Estimates, from a fitted model

# ML-estimated elastic constant C44 [GPa]
CsBaF3, 13.8
Rh0.12Co0.88S1.63, 60
Hf3CeO8, 79
ZnCdSn, 19.5
Na8CeO6, 36.8
Bi0.4Xe0.6 (Fm-3m), 6.8
GePdRu, 66
IrHgF6 (R-3), 14.0
Mn23Te6, 47.6
Mo3Sb5.74Te1.26, 73
Mg0.99Mn0.01H2O2, 21.8
Al0.48Ga0.32Co6.32W0.88, 145
Ca0.9Tb0.1, 13.7
Fe2.925Ca0.081Mg0.069Al0.57Cr1.33Si3O12, 72
As0.75Sb0.25 (R-3m), 39.7
Ni2SmB2C, 65